Surrogate-model predictions

| formula | space group | system | method | remark | result |
|---|---|---|---|---|---|
| wurtzite ZnO | - | Na at a site normally held by Zn and Y substituting for Zn side by side | estimated HSE06 | - | binding energy (positive if they attract) (Na_Zn(-1) + Y_Zn(+1) → Na_Zn–Y_Zn(0)) 0.5 eV |
| zinc-blende GaAs | - | O on As's site next to interstitial Li | estimated HSE06 | - | neutral binding energy 1.33 eV |
| CuAu-type InGaAs2 | - | Ge on In's site next to a vacancy of In, an ordered alloy | ML-HSE06 | - | binding energy (positive if they attract) (between neutral defects) 0.93 eV |
| monoclinic HfO2 | - | P on Hf's site next to interstitial N | ML-HSE06 | - | energy gain upon P_Hf(+1) + N_i(+1) → P_Hf–N_i(+2) 1.25 eV |
| HfZrO4 | Pc | 1NN complex of an empty O lattice site with one Fe atom in an interstitial position, an ordered alloy | ML-HSE06 | - | complex binding energy with E_F at the host's own trapped hole's level -1.06 eV |
| α-Al2O3 | - | F substituting for O next to the N_i defect | ML-estimated HSE06 | shallow levels aren't counted | transition level for +1/0 relative to the VBM 2.88 eV |
| wurtzite AlN | - | C_N substitution next to a Zn_Al substitution | surrogate HSE06 | - | association energy for C_N(-1) + Zn_Al(-1) → C_N–Zn_Al(-2) -0.71 eV |
| bixbyite Sc2O3 | - | complex of F replacing an O atom and substitutional Li on the Sc sublattice | estimated HSE06 | shallow levels aren't counted | thermodynamic charge transition level (+1/-1) from the valence band 0.91 eV |
| InGaZnO4 | P2/m | first-neighbour pair formed by a single Fe atom replacing Ga and a vacancy on the Ga sublattice, an ordered alloy | estimated HSE06 | shallow levels aren't counted | position of the +1/0 level above the VBM 0.53 eV |
| Si2N2O | Cmc21 | Be atom at an interstitial site, q = 0, orthorhombic | estimated r2SCAN | - | energy barrier for diffusion (excluding formation) 1.26 eV |
| monoclinic ZrO2 | P21/c | As on O's site next to Li on Zr's site | surrogate HSE06 | shallow levels aren't counted | transition level above valence band (-3/-4) 3.5 eV |
| wurtzite GaN | - | Na-on-Ga substitution and Mn on the Ga sublattice on neighbouring sites | ML-HSE06 | shallow levels aren't counted | transition level above valence band (-2/-3) 2.95 eV |
| diamond cubic Si | Fd-3m | nearest-neighbor pair of interstitial Mn and As in place of one Si atom | estimated HSE06 | shallow levels aren't counted | ε(+1/0) referenced to the valence band edge 0.86 eV |
| C54 TiSi2 | - | C(Si) diffusing via V(Si) | ML-predicted r2SCAN | - | migration barrier 0.99 eV |
| Ge | - | diffusing Si interstitials in charge state +2, diamond-cubic | estimated r2SCAN | - | activation energy for migration 0.98 eV |
| bixbyite In2O3 | Ia-3 | N on O's site next to S on O's site | surrogate HSE06 | - | pair binding energy for a Fermi level at the host's own trapped hole's level -3.99 eV |
| β-Ga2O3 | - | interstitial Cu next to interstitial H | ML-estimated HSE06 | - | binding energy for Cu_i(-1) + H_i(+1) → Cu_i–H_i(0) 0.97 eV |
| bulk 2H-MoS2 | - | interstitially diffusing O in the 0 charge state | ML-r2SCAN | - | rate-limiting migration barrier 1.36 eV |
| bixbyite Y2O3 | - | Ca_Y-Ga_O complex | estimated HSE06 | shallow levels aren't counted | location of ε(0/-1) above the valence band edge 3.49 eV |
| zinc-blende AlAs | F-43m | tungsten in place of one aluminum atom next to an extra, interstitial hydrogen atom | surrogate HSE06 | - | binding energy (positive if they attract) (W_Al(+1) + H_i(-1) → W_Al–H_i(0)) 1.03 eV |
| SrTiO3 | - | interstitially diffusing F with charge -1, tetragonal | ML-r2SCAN | - | kinetic barrier to long-range diffusion 1.02 eV |
| rutile GeO2 | - | Na on Ge's site next to Sr on Ge's site | ML-HSE06 | - | charge-conserving binding energy for Na_Ge(-1) + Sr_Ge(-2) → Na_Ge–Sr_Ge(-3) 0.84 eV |
| SnO | P4/nmm | Re on interstitial sites in charge state +3, tetragonal | ML-estimated r2SCAN | - | migration enthalpy 1.34 eV |
| CaF2 | Fm-3m | Cr atom at an interstitial site with charge +3, fluorite-type | estimated HSE06 | - | migration barrier 2.36 eV |